Rough figures, taken from calculations and perturbed at random

compound, symmetry, system, theory, result
monoclinic HfO2, -, Sn on Hf's site next to Ti on Hf's site, approximate HSE06, transition level below conduction band (-1/-3) 0.96 eV
silicon, -, interstitial N next to interstitial O, approximate HSE06, "binding energy, neutral complex from neutral partners 1.37 eV"
beta-Ga2O3, -, Mg on the Ga sublattice in the first coordination shell of the In-on-Ga substitution, approximate HSE06, binding energy with pair and constituents neutral 0.06 eV
α-Al2O3, R-3c, vacancy on the oxygen site, approximate HSE06, transition level above valence band (+1/0) 3.17 eV